hexagonal YN2 (P6/mmm) by ML-r2SCAN meta-GGA → direction-averaged coefficient of linear thermal expansion (CLTE) at 300 K 12.2 10⁻⁶/K
cadmium(0001)/Sn-ended strontium stannate (010) (orthorhombic perovskite structure) stack by ML-r2SCAN+rVV10 (remark: this method failed a lab check) → separation work 1.01 J m⁻²
Co32Fe29W7B32 metallic glass by ML-r2SCAN meta-GGA (remark: a learned potential made the glass; the modulus is about 15% above a fully relaxed glass's) → elastic modulus (E) 213 GPa
trigonal W2Ru3Os3 (P-3m1), Ru and W on each other's sites, charge: 0 by ML-r2SCAN meta-GGA → E_f (close antisite pair) -0.27 eV
K2Bi2PaS6 (C2/m) by ML-HSE06 hybrid DFT → estimated bandgap 2.07 eV
cubic MnAsSe (P2_13) by ML-r2SCAN meta-GGA → electron-phonon resistivity at 300 K 60 uOhm cm
monoclinic gallium oxide (100) with an orthorhombic germanium selenide (100) overlayer by ML-r2SCAN+rVV10 (remark: this method failed a lab check) → ideal work of separation (W_sep) 0.40 J m⁻²
monoclinic K5LaBi4Te10 (C2/m) by ML-r2SCAN+rVV10 → directionally averaged lattice thermal conductivity κ_l at 300 K for a monoisotopic composition (Peierls–Boltzmann equation, r2SCAN) 1.02 W/m-K
a-(ZrO2)0.639(Bi2O3)0.259(La2O3)0.102 by ML-r2SCAN meta-GGA (remark: a learned potential made the glass) → DC dielectric constant 25.0
cubic LaPt2(110) contact to tetragonal magnesium fluoride (101) by ML-r2SCAN+rVV10 with HSE06 band edges (remark: this method failed a lab check) → n-SBH 2.69 eV
monolayer BiOI on Re(10-10) by ML-r2SCAN+rVV10 with HSE06 band edges (remark: this method failed a lab check) → n-SBH -0.52 eV
As6Se9S3N2 (P1), S and Se on each other's sites, charge: 0 by ML-r2SCAN+rVV10 → E_f (close antisite pair) -0.06 eV
monoclinic Ba2Si5O12(011) surface (P2_1/c) by ML-r2SCAN meta-GGA → valence band maximum below the vacuum level 5.35 eV
Ti2AlN/aluminum nitride (10-10) contact by ML-r2SCAN meta-GGA → areal energy density of the interface 0.19 J m⁻²
a-Ta39Ge21S40 by ML-r2SCAN+rVV10 (remark: a learned potential made the glass) → energy of formation -0.61 eV atom⁻¹
P63/mmc Na3As(0001) on Pm-3m CsPbCl3(100) by ML-r2SCAN+rVV10 with HSE06 band edges → valence band lineup (Na3As measured from CsPbCl3) 0.76 eV
cubic Ag2Te (Fm-3m) by ML-r2SCAN+rVV10 → plasma frequency ω_p 2.47 eV
rhombohedral YGaS3 (R-3) by ML-r2SCAN meta-GGA → modulus of elasticity in shear 24.5 GPa
amorphous Zr50Si22Ta18Y10 oxide by ML-r2SCAN+rVV10 (remark: a learned potential made the glass) → density (d) 5.30 g/cm³
potassium niobate/yttrium indium oxide interface, (001) orientation, at the in-plane lattice constant of BaSnO3 by an ML model of a dielectric-dependent hybrid with spin–orbit coupling (remark: this method failed a lab check) → valence band lineup (KNbO3 measured from YInO3) 0.28 eV
orthorhombic La2Au3Ga5 (Ibam) by ML-r2SCAN, quasi-harmonic to first order → mean linear thermal expansion coefficient at 300 K from r2SCAN 14.3 10⁻⁶/K
Zr3Cu4Si2/β-Ga2O3(100) contact by ML-r2SCAN meta-GGA → areal energy density of the interface -2.09 J m⁻²
hexagonal BiPd2Te2 (P6_3/mmc) by ML-r2SCAN meta-GGA → electron-phonon resistivity at 300 K 36.2 uOhm cm
a-Ga54As27Sb19 by an ML model of a learned potential → mass per unit volume 5.08 g/cm³